A fitted model's guesses for possibly hypothetical materials (not calculations)

Crystal	Theory	Remark	Result
amorphous silicon tantalum oxide (Ta/(Si+Ta) = 0.31)	ML-HSE06	a learned potential made the glass	predicted bandgap with tail states 5.31 eV
amorphous Se-Si-Ge (22 at.% Si and 16 at.% Ge, balance Se)	ML-HSE06	a learned potential made the glass	predicted E_gap (excl. tail states) 2.54 eV
amorphous As76Sc24 oxide	ML-HSE06	a learned potential made the glass	predicted bandgap with tail states 4.66 eV
amorphous Sb18Mg7Se9Te66	ML-r2SCAN+D3	a learned potential made the glass	predicted E_gap (excl. tail states) 0.99 eV
amorphous Te-Ga-Se-As (15 at.% Ga, 13 at.% Se and 7 at.% As, balance Te)	ML-HSE06	a learned potential made the glass	predicted E_gap (excl. tail states) 1.32 eV
amorphous silicon magnesium aluminum lanthanum oxide (Mg/(Si+Mg+Al+La) = 0.22, Al/(Si+Mg+Al+La) = 0.16, La/(Si+Mg+Al+La) = 0.08)	ML-r2SCAN	a learned potential made the glass	predicted bandgap with tail states 4.33 eV
amorphous aluminum strontium silicon oxide (Sr/(Al+Sr+Si) = 0.19, Si/(Al+Sr+Si) = 0.13)	ML-r2SCAN	a learned potential made the glass	predicted bandgap with tail states 4.13 eV
amorphous Si87Y9Sc4 oxynitride with 38% N	ML-HSE06	a learned potential made the glass	predicted bandgap with tail states 4.39 eV
amorphous S-Te-As (15 at.% Te and 10 at.% As, balance S)	ML-HSE06	a learned potential made the glass	predicted E_gap (excl. tail states) 2.26 eV
amorphous Si68Al30Ti2 oxide	ML-HSE06	a learned potential made the glass	predicted bandgap with tail states 5.13 eV
amorphous Si57Al31Sc12 oxide	ML-HSE06	a learned potential made the glass	predicted bandgap with tail states 5.66 eV
amorphous silicon yttrium tantalum oxide (Y/(Si+Y+Ta) = 0.33, Ta/(Si+Y+Ta) = 0.12)	ML-HSE06	a learned potential made the glass	predicted bandgap with tail states 5.40 eV
amorphous Si95Mg5 oxynitride with 35% N	ML-r2SCAN	a learned potential made the glass	predicted bandgap with tail states 3.64 eV
amorphous SiMgON (34.5 at.% Si, 1.8 at.% Mg, 49.7 at.% O and 14 at.% N)	ML-HSE06	a learned potential made the glass	predicted bandgap with tail states 4.83 eV
amorphous Se-Si-Ga-S (10 at.% Si, 9 at.% Ga and 7 at.% S, balance Se)	ML-r2SCAN+D3	a learned potential made the glass	predicted E_gap (excl. tail states) 1.53 eV
amorphous Sc39Sb33La28 oxynitride with 17% N	ML-r2SCAN	a learned potential made the glass	predicted bandgap with tail states 2.74 eV
amorphous SiMgON (26.2 at.% Si, 12.9 at.% Mg, 52.4 at.% O and 8.5 at.% N)	ML-r2SCAN	a learned potential made the glass	predicted bandgap with tail states 3.67 eV
amorphous La53Mg37Ta10 oxide	ML-r2SCAN	a learned potential made the glass	predicted bandgap with tail states 3.83 eV
amorphous Ga53Sc47 oxynitride with 30% N	ML-HSE06	a learned potential made the glass	predicted bandgap with tail states 3.57 eV
amorphous GeTe9	ML-HSE06	a learned potential made the glass	predicted E_gap (excl. tail states) 1.17 eV
amorphous Sc51Mg40Si7Ti2 oxide	ML-r2SCAN	a learned potential made the glass	predicted bandgap with tail states 3.80 eV
amorphous As-Se-Sb (43 at.% Se and 14 at.% Sb, balance As)	ML-HSE06	a learned potential made the glass	predicted E_gap (excl. tail states) 1.88 eV
amorphous Al63Si37 oxynitride with 24% N	ML-HSE06	a learned potential made the glass	predicted bandgap with tail states 4.41 eV
amorphous Sb-S-As-Ge (24 at.% S, 10 at.% As and 8 at.% Ge, balance Sb)	ML-HSE06	a learned potential made the glass	predicted E_gap (excl. tail states) 1.36 eV